These calculated values have been blurred a little, so none is exact

compound, space group, case, method, remark, result
β-Ga2O3, C2/m, substitutional S on the O site and Al substituting for Ga on neighbouring sites, approximate HSE06, -, reaction energy gain for Al_Ga(0) + S_O(+2) → Al_Ga–S_O(+2) -0.39 eV
hexagonal La2O3, -, Sr_La-Sr_La pair, approximate HSE06, the host may rearrange around Sr_La–Sr_La(0), binding energy with pair and constituents neutral 1.39 eV
zinc-blende GaP, -, H_i defect immediately neighbouring O at a site normally held by P, approximate HSE06, -, binding energy at E_F = the valence band's top 0.71 eV
fluorite CaF2, -, 1NN complex of a single Y atom replacing Ca with one H atom in an interstitial position, approximate HSE06, the host may rearrange around Y_Ca–H_i(-1), binding energy (positive if they attract) (Y_Ca(0) + H_i(-1) → Y_Ca–H_i(-1)) 0.73 eV
wurtzite GaN, -, nearest-neighbour pair of substitutional C on the Ga site and one Li atom in place of a host Ga atom, approximate HSE06, -, binding energy in the neutral charge state 4.47 eV
wurtzite AlN, P63mc, Zr occupying one Al site paired with H at an interstitial site at nearest-neighbour distance, approximate HSE06, -, binding energy of the neutral pair 3.51 eV
diamond (C), -, O on C's site next to O on C's site, approximate HSE06, -, binding energy (attraction positive) for O_C(0) + O_C(0) → O_C–O_C(0) 4.76 eV
monoclinic HfO2, -, Lu on Hf's site next to Lu on Hf's site, approximate HSE06, the host may rearrange around Lu_Hf–Lu_Hf(+1); a lower state of Lu_Hf–Lu_Hf(+1) may be missing, "complex binding energy, Lu_Hf(0) + Lu_Hf(+1) → Lu_Hf–Lu_Hf(+1) 1.37 eV"
anatase TiO2, -, substitutional niobium on the titanium sublattice paired with a vacancy on the oxygen site, approximate HSE06, -, neutral-state association energy -0.29 eV
alpha-quartz SiO2, P3221, one F atom in an interstitial position paired with N occupying one O site at nearest-neighbour distance, approximate HSE06, N_O–F_i can rearrange into a lower defect; F_i can rearrange into a lower defect, "complex binding energy, N_O(0) + F_i(0) → N_O–F_i(0) 2.48 eV"
bixbyite In2O3, -, Mo-on-In substitution immediately neighbouring the N-on-O substitution, approximate HSE06, -, neutral binding energy 1.6 eV
"hafnon, HfSiO4", -, P atom occupying a Si site next to a vacant O site, approximate HSE06, -, association energy for P_Si(+1) + v_O(+2) → P_Si–v_O(+3) -1.28 eV
zinc-blende SiGe, -, "As on Si's site next to P on Ge's site, an ordered alloy", approximate HSE06, As_Si–P_Ge can rearrange into a lower defect, energy released by the reaction As_Si(+1) + P_Ge(+1) + 2 e⁻ → As_Si–P_Ge(0) 0.66 eV
4H-SiC, -, Al on Si's site next to B on Si's site, approximate HSE06, -, energy gain upon Al_Si(-1) + B_Si(0) → Al_Si–B_Si(-1) -0.2 eV
zinc-blende GaAs, -, O on As's site next to Si on Ga's site, approximate HSE06, -, binding energy (positive if they attract) (between neutral defects) 0.84 eV
monoclinic ZrO2, -, Mg on Zr's site next to Y on Zr's site, approximate HSE06, the host may rearrange around Mg_Zr–Y_Zr(+1); the host may rearrange around Mg_Zr(+1), reaction energy gain for Mg_Zr(+1) + Y_Zr(0) → Mg_Zr–Y_Zr(+1) 0.92 eV
zinc-blende AlAs, -, Be_Al substitutional defect adjacent to one Te atom in place of a host As atom, approximate HSE06, -, "energy lowering upon pairing, Be_Al(-1) + Te_As(+1) → Be_Al–Te_As(0) 0.32 eV"
tungstenite (WS2), P63/mmc, C_S-Mo_W pair, approximate HSE06, -, stabilization energy of the pair in C_S(0) + Mo_W(0) → C_S–Mo_W(0) 0.42 eV
MgO, Fm-3m, first-neighbour pair formed by substitutional N on the O site and substitutional Li on the Mg site, approximate HSE06, -, energy released by the reaction Li_Mg(-1) + N_O(-1) → Li_Mg–N_O(-2) -0.92 eV
beta-Si3N4, P63/m, B at a site normally held by Si adjacent to the C_N substitutional defect, approximate HSE06, -, binding energy (positive if they attract) (B_Si(0) + C_N(+1) + h⁺ → B_Si–C_N(+2)) 1.41 eV
InGaZnO4, P2/m, "complex of tin substituting for indium and a vacant oxygen site, an ordered alloy", approximate HSE06, -, binding energy (positive if they attract) (Fermi level at the conduction band's bottom) 0.12 eV
"Hf0.5Zr0.5O2 in hafnia's polar orthorhombic form, with Hf and Zr in alternate (001) planes", -, V_O vacancy beside a fluorine atom occupying an oxygen site, approximate HSE06, -, pair binding energy for a Fermi level at the host's own trapped hole's level -0.17 eV
cubic Y2O3, Ia-3, nearest-neighbor pair of a vacant yttrium site and a V_O vacancy, approximate HSE06, -, binding energy of the -1 complex 2.98 eV
cubic BN, -, O_N-S_N complex, approximate HSE06, -, "binding energy, neutral complex from neutral partners 1.64 eV"
wurtzite ZnO, -, N on O's site next to interstitial H, approximate HSE06, -, charge-conserving binding energy for N_O(-1) + H_i(+1) → N_O–H_i(0) 1.43 eV